Machine-learning estimates for materials that may not exist (not first-principles results)

We ran ML-r²SCAN+rVV10 with HSE06 band edges on Pm-3m RbGeI3(100) on R-3m Ba3V2O8(01-12) and found that its valence offset (film less substrate) is 3.5 eV.
When I_Te in zinc telluride (ZnTe) (F-43m) (in the growth limit that most favours this defect) is calculated with ML-r²SCAN+rVV10 with HSE06 band edges (remark: further charges may be stable), the formation energy with Fermi level in mid gap is 0.7 eV.
When the β-Al0.75In0.5Ga0.75O3/β-AlInxGa1−xO3 (x = 0.25) interface, (−201) orientation, at the in-plane lattice constant of β-Ga2O3 is calculated with an ML model of a dielectric-dependent hybrid with spin–orbit coupling (remark: this method failed a lab check), the hole barrier from the first layer into the second is 0.4 eV.
We ran ML-HSE06 on Ti0.52Si0.48O2 glass (remark: a learned potential made the glass) and found that its predicted gap with tail states is 4.4 eV.
When the (110) surface plane of TiNb4Mo3 (Im-3m) is calculated with an ML model of the study of adsorption in HSE06 (starting from r²SCAN's structures), the adsorption energy of CO by HSE06 is -2.7 eV.
When amorphous BeO on InAlAs2 is calculated with ML-r²SCAN with hybrid band edges (remark: a learned potential made the glass; this method failed a lab check), the electron barrier is 3.2 eV.
We ran ML-r²SCAN+rVV10 on ordered GaSb0.75As0.25 (P3m1) and found that its formation energy is -0.2 eV/atom.
When HfSiGeO6 (P321) is calculated with ML-r2SCAN, the predicted band gap is 4.7 eV.
We ran ML-HSE06 with spin–orbit coupling on Al0.4375Ga0.5625As/Ge0.96875Sn0.03125 on Ge0.9Sn0.1(110) (remark: this method failed a lab check) and found that its hole barrier from the first layer into the second is -0.9 eV.
We ran an ML model of a learned potential on Sc0.48Al0.28Mg0.16Si0.08O1.46 glass and found that its density is 3.4 g/cm³.
When In31RuTe16Se32 (Cm) is calculated with ML-r²SCAN+rVV10, the formation energy is -0.5 eV/atom.
We ran ML-r²SCAN+rVV10 on amorphous In52Sn21Zn18Si9 oxide (remark: a learned potential made the glass) and found that its density is 6.3 g/cm³.